Surrogate-model predictions

{"formula": "Al-terminated Nb2AlC(0001) (211 MAX type) covered by La(001)", "xc": "surrogate r²SCAN+rVV10", "remark": "this method has passed no lab check, and failed one on pairs that react", "ideal work of separation (W_sep) [J m-2]": 2.29}
{"formula": "tetragonal LaOF(101)/cubic Mg2Sn(111) junction", "xc": "surrogate r²SCAN+rVV10", "separation work [J m-2]": 0.9}
{"formula": "B1 ErAs(100)/defect chalcopyrite ZnAl2Se4(001) junction", "xc": "surrogate r²SCAN+rVV10", "remark": "this method failed a lab check: work of separation", "separation work [J m-2]": 0.94}
{"formula": "P63/mmc Zr2InN(0001) on I-42d AgAlS2(101)", "xc": "surrogate r²SCAN+rVV10", "remark": "this method failed a lab check: work of separation", "separation work [J m-2]": 2.7}
{"formula": "body-centered cubic Li(110)/orthorhombic ZnSb(001) junction", "xc": "surrogate r²SCAN+rVV10", "remark": "this method failed a lab check: work of separation", "separation work [J m-2]": 1.31}
{"formula": "face-centered cubic Au(111)/orthorhombic Bi2GeO5(100) junction", "xc": "surrogate r²SCAN+rVV10", "remark": "this method failed a lab check: work of separation", "separation work [J m-2]": 0.68}
{"formula": "Pm-3m SrTl(110) on P6222 NbSi2(10-10)", "xc": "surrogate r²SCAN+rVV10", "separation work [J m-2]": 1.86}
{"formula": "tetragonal MnIr(110)/orthorhombic Ni2Si(100) junction", "xc": "surrogate r²SCAN+rVV10", "separation work [J m-2]": 4.54}
{"formula": "tetragonal TiAl3(101)/orthorhombic Ag2BaSnSe4(001) junction", "xc": "surrogate r²SCAN+rVV10", "remark": "this method failed a lab check: work of separation", "separation work [J m-2]": 1.87}
{"formula": "hexagonal CaAgP(10-10)/wurtzite CuI(10-10) junction", "xc": "surrogate r²SCAN+rVV10", "separation work [J m-2]": 1.25}
{"formula": "hexagonal TiB2(10-12)/hexagonal NiAs(10-10) junction", "xc": "surrogate r²SCAN+rVV10", "separation work [J m-2]": 2.58}
{"formula": "MAX-phase Zr2InN(10-10)/α-Ti2Se(100) junction", "xc": "surrogate r²SCAN+rVV10", "separation work [J m-2]": 2.59}